Estimates, from a fitted model

Columns: ML-estimated heat of formation [eV atom⁻¹]; ML-estimated Debye temperature Θ_D [kelvin]; ML-estimated hardness [GPa]; ML-estimated incompressibility [gigapascals]; ML-estimated volume per atom [Å³/atom]
SbBr<sub>5</sub> (space group #194), -0.47 106 0.55 7.6 37
MgP2I12, -0.29 106 0.89 10.0 42
HfMn<sub>2</sub>O<sub>6</sub>, -2.5 561 13.3 201 10.3
Li2La4O7, -3.4 391 6.0 104 13.9
WI<sub>4</sub>O, -0.66 123 1.64 19.5 32
RuO4, -0.64 199 1.83 12.2 15.6
Sm2Si2Se7, -1.3 218 2.54 42.9 26
SnPd2O6, -0.9 475 11.8 201 10.9
GeO(ClO3)2, -0.40 306 2.28 24.2 14.2
V<sub>3</sub>N, -0.73 562 10.3 232 11.3
K<sub>3</sub>W<sub>2</sub>Cl<sub>3</sub>O<sub>15</sub>, -1.0 225 1.29 22.1 15.8
TbBrO, -3.3 239 2.82 47.8 20
H<sub>3</sub>GaN<sub>2</sub>, -0.36 448 3.59 35.2 9.9
NaBHgAsF<sub>11</sub>, -2.4 191 1.47 19.6 13.9
NbAsRu, -0.58 361 6.8 201 15.5
PdOs<sub>2</sub>O<sub>6</sub>, -1.0 430 11.6 241 11.0
Sc2GaCl9, -2.1 212 1.42 15.9 27
YIn<sub>3</sub>Ni, -0.48 245 3.29 79 21
Ho2Ru2S7, -1.3 335 6.4 111 18.1
ZnP, -0.30 380 5.2 80 17.5
Pd2O, -0.33 252 3.17 171 12.7
Zn2W3O11, -2.1 359 6.7 121 11.8
Zr<sub>2</sub>V, -0.04 201 2.87 95 20
ZnO4, -0.47 379 3.30 55 12.1
Cu<sub>4</sub>Au<sub>5</sub>, -0.07 215 2.03 162 14.8
MgTeO4, -1.9 574 9.1 154 11.0
Ni<sub>3</sub>As, -0.32 327 4.64 177 11.7
GaB<sub>6</sub> (space group #221), 0.13 754 23.1 150 8.9
spinel FeCo<sub>2</sub>S<sub>4</sub>, -0.54 412 4.46 102 15.3
Nd(LaO<sub>2</sub>)<sub>3</sub>, -3.7 350 5.9 122 16.7
MnGeCl<sub>6</sub>, -1.2 192 1.16 14.8 26
V<sub>4</sub>Pb, 0.02 338 4.20 146 15.1